Learned estimates of DFT results for possibly hypothetical materials (not first-principles results).

ML-r2SCAN+U run on La2PdMnO6 (P21/c), at 300 kelvin finished: lattice thermal conductivity without isotope scattering = 4.2 W m⁻¹ K⁻¹
ML-HSE06 with spin–orbit coupling run on InAs1−xPx (x = 0.875)/In0.0625Al0.9375As0.25P0.75, coherently strained to (001)-oriented InP (remark: this method failed a lab check) finished: barrier height for electrons going from InAs0.125P0.875 to In0.0625Al0.9375As0.25P0.75 = 0.15 eV
ML-r2SCAN+rVV10 run on monolayer ZrSe2 on Sb(01-12) finished: unrelaxed separation energy per unit area = 0.36 J/m^2
ML-r2SCAN+rVV10 run on Cs8BaPd5Te10 (R3m) finished: ΔH_f = -0.96 eV per atom
ML-r2SCAN+rVV10 run on ZrBiTe5 homobilayer (remark: this method failed a lab check) finished: separation energy per unit area = 0.341 J/m^2
ML-DFT-r2SCAN run on Pd5AgSb (P4/mmm) finished: estimated electronic band gap = 0.00 eV
ML-DFT-HSE06 run on BaCu3O4 (001) surface (Cmmm), from the bulk band edges finished: E_vac − E_VBM = 2.66 eV
ML-r2SCAN+rVV10 run on AgCuGeSe3 (C2/m) finished: r2SCAN-BTE orientationally averaged lattice thermal conductivity at 300 K in the isotopically pure limit = 0.95 W m⁻¹ K⁻¹
ML-DFT-r2SCAN run on Na2RbTe4 (P21/c) (remark: without LO-TO splitting) finished: highest-frequency Γ mode without LO–TO splitting = 194 cm-1
ML-r2SCAN+rVV10 with HSE06 band edges run on film of lanthanum yttrium oxide (100) (Pnma) on hafnium trisulfide (001) (P21/m) finished: barrier height for holes going from LaYO3 to HfS3 = 0.13 eV
ML-HSE06 with spin–orbit coupling run on AlxGa1−xAs (x = 0.5)/AlxGa1−xAs (x = 0.5625), coherently strained to (110)-oriented In0.03Al0.97P (remark: this method failed a lab check) finished: barrier height for holes going from Al0.5Ga0.5As to Al0.5625Ga0.4375As = 0.05 eV
an ML model of a dielectric-dependent hybrid with spin–orbit coupling run on BaxPb1−xSnO3 (x = 0.5)/lead metastannate, coherently strained to (001)-oriented Ba0.5Pb0.5TiO3 (remark: this method failed a lab check) finished: barrier height for electrons going from Ba0.5Pb0.5SnO3 to PbSnO3 = 0.39 eV
ML-r2SCAN+rVV10 with HSE06 band edges run on LaOCl (lanthanum oxychloride) (Pmmn), point defect V_O, at the chemical potential limit most favorable to the defect (remark: further charges may be stable) finished: defect formation energy with E_F halfway between the VBM and CBM = -1.22 eV
ML-r2SCAN+rVV10 with HSE06 band edges run on Ag(111) on Mg2SiO4(100) (olivine structure) finished: Schottky barrier to the conduction band = 3.73 eV
ML-OFR2 run on Mg5Sc15Ni12Ir8 (I4/mmm) finished: estimated electronic band gap = 0.00 eV
ML-DFT-r2SCAN run on IrCuZn (C2/m) finished: incompressibility = 199 GPa